Surrogate-model predictions

compound; method; remark; work of separation [J/m^2]
Fm-3m TbTe(100) on Fm-3m NaBr(100); ML-estimated r2SCAN+rVV10; this method failed a lab check: work of separation; 0.5
Pm-3m ScPt3(100) on P-3m1 Sm2O2S(0001); ML-estimated r2SCAN+rVV10; this method failed a lab check: work of separation; 1.77
orthorhombic tungsten ditelluride (001)/orthorhombic bismuth tantalate (010) junction; ML-estimated r2SCAN+rVV10; this method failed a lab check: work of separation; 0.23
zinc(0001) on top of dimolybdenum nitride (100); ML-estimated r2SCAN+rVV10; this method has passed no lab check, and failed one on pairs that react; 2.4
tetragonal bismuth oxyfluoride (001)/rhombohedral lanthanum aluminate (101̄4) junction; ML-estimated r2SCAN+rVV10; -; 0.93
hexagonal magnesium(101̄0)/orthorhombic calcium sulfate (001) junction; ML-estimated r2SCAN+rVV10; this method failed a lab check: work of separation; 0.41
tin(100) on top of Al-terminated aluminum diboride (0001); ML-estimated r2SCAN+rVV10; this method has passed no lab check, and failed one on pairs that react; 1.23
tetragonal iron platinum (001)/hexagonal YGa₂(0001) junction; ML-estimated r2SCAN+rVV10; -; 3.63
hexagonal Nb₅N₆(0001)/monoclinic niobium diarsenide (101̄) junction; ML-estimated r2SCAN+rVV10; -; 2.19
tetragonal Zr₃Ge(100)/cubic zirconium dodecaboride (110) junction; ML-estimated r2SCAN+rVV10; -; 4.98
orthorhombic zirconium pentatelluride (010)/hexagonal AlTi₄N₃(0001) junction; ML-estimated r2SCAN+rVV10; -; 2.17
rhombohedral LaCuO₃(101̄4)/cubic copper(110) junction; ML-estimated r2SCAN+rVV10; -; 2.32
rhombohedral molybdenum disulfide (0001)/orthorhombic lanthanum ferrite (100) junction; ML-estimated r2SCAN+rVV10; -; 0.42
hexagonal Zr₂InN(101̄0)/trigonal zirconium disulfide (0001) junction; ML-estimated r2SCAN+rVV10; this method failed a lab check: work of separation; 1.28
hexagonal Hf₅Al₃N(101̄1)/rhombohedral RbLuSe₂(101̄4) junction; ML-estimated r2SCAN+rVV10; this method failed a lab check: work of separation; 1.18
cubic Sc₄C₃(100)/cubic scandium nitride (100) junction; ML-estimated r2SCAN+rVV10; -; 1.93
osmium(0001) on top of tungsten monoboride (112); ML-estimated r2SCAN+rVV10; this method has passed no lab check, and failed one on pairs that react; 5.29
tetragonal Nb₄O₅(101)/tetragonal Nb₄N₅(100) junction; ML-estimated r2SCAN+rVV10; -; 2.88
P-3m1 Ta2C(0001) on Fm-3m TiN(100); ML-estimated r2SCAN+rVV10; -; 2.93
cubic ZrMo₂(111)/cubic neodymium monotelluride (100) junction; ML-estimated r2SCAN+rVV10; -; 2.44
cubic potassium zinc fluoride (110)/cubic copper(I) iodide (110) junction; ML-estimated r2SCAN+rVV10; -; 0.51
Fm-3m Pd(110) on Pnnm CuSe2(001); ML-estimated r2SCAN+rVV10; -; 2.52
monoclinic PbTi₃O₇(001)/orthorhombic Y₃TaO₇(110) junction; ML-estimated r2SCAN+rVV10; -; 2.09
cubic iridium(110)/orthorhombic calcium titanate (001) junction; ML-estimated r2SCAN+rVV10; this method failed a lab check: work of separation; 1.87
Pt3Sn(111) on Ti-ended TiB2(0001) (aluminium diboride structure); ML-estimated r2SCAN+rVV10; this method has passed no lab check, and failed one on pairs that react; 5.18
I41/a SrWO4(101) on I-42d CuInTe2(110); ML-estimated r2SCAN+rVV10; -; 0.42
titanium(0001) on top of cobalt monosilicide (001); ML-estimated r2SCAN+rVV10; this method has passed no lab check, and failed one on pairs that react; 4.62
P4mm BaTiO3(110) on Pnnm PtO2(010); ML-estimated r2SCAN+rVV10; -; 1.69
Sr(001) on CaMoO4(001) (scheelite structure); ML-estimated r2SCAN+rVV10; this method failed a lab check: a work of adhesion's change between two substrates; 1.05
tetragonal platinum(II) sulfide (101)/rhombohedral SrZrN₂(101̄4) junction; ML-estimated r2SCAN+rVV10; -; 1.4
orthorhombic nickel monoboride (111)/tetragonal indium(101) junction; ML-estimated r2SCAN+rVV10; -; 1.63
cubic dysprosium dihydride (110)/cubic bismuth silicon oxide (110) junction; ML-estimated r2SCAN+rVV10; this method failed a lab check: work of separation; 1.8